Formula & Symmetry & Method & Predicted bandgap [eV] \\
\hline
K6ZnS4 & P63mc & ML-hybrid DFT (HSE06) & 3.07 \\
C18H10S2 & P21/c, no. 14 & ML-hybrid DFT (HSE06) & 2.74 \\
SrBa3GeSi & Pmn21 & ML-hybrid DFT (HSE06) & 0.35 \\
C15H9Br3Bi2Zn4S & P-1, no. 2 & ML-hybrid DFT (HSE06) & 2.42 \\
Cs2Ce2Se3S & P3m1, no. 156 & ML-hybrid DFT (HSE06) & 2.79 \\
La3GaIrO7 & Cm, no. 8 & ML-hybrid DFT (HSE06) & 1.25 \\
Na3Tl2I5 & R-3m, no. 166 & ML-hybrid DFT (HSE06) & 3.44 \\
Na7PS2 & I4/mmm, no. 139 & ML-HSE06+D3 & 1.58 \\
Cr3(PO4)4 & P3221, no. 154 & ML-hybrid DFT (HSE06) & 0.21 \\
NH4LuCl4 & C2/c, no. 15 & ML-hybrid DFT (HSE06) & 6.38 \\
Li6PuZn2Cl14 & Pnma, no. 62 & ML-hybrid DFT (HSE06) & 2.51 \\
LaRhC2 & P41, no. 76 & ML-hybrid DFT (HSE06) & 0.18 \\
Au3Te2O & Cmcm & ML-hybrid DFT (HSE06) & 0.00 \\
BeNiO2 & I-42d, no. 122 & ML-hybrid DFT (HSE06) & 3.76 \\
Fr2RuBr5F & I4mm, no. 107 & ML-hybrid DFT (HSE06) & 1.80 \\
Mg31BeO32 & Pm-3m, no. 221 & ML-hybrid DFT (HSE06) & 6.77 \\
Na5ScCl8 & Cmmm & ML-hybrid DFT (HSE06) & 5.72 \\
Ca2InRuO6 & P21/c, no. 14 & ML-hybrid DFT (HSE06) & 2.51 \\
SrCu3GeSi & Cmcm, no. 63 & ML-hybrid DFT (HSE06) & 0.00 \\
YFeV(P2O7)2 & P1, no. 1 & ML-hybrid DFT (HSE06) & 2.59 \\
NbMnCoAl & F-43m, no. 216 & ML-hybrid DFT (HSE06) & 0.83 \\
FrRbLaCeS4 & P2/m, no. 10 & ML-GW (G0W0@HSE06) & 3.03 \\
CsIn3Cr2O8(OLi)6 & R-3m, no. 166 & ML-hybrid DFT (HSE06) & 3.31 \\
Al3AsTe3 & Pc & ML-hybrid DFT (HSE06) & 1.67 \\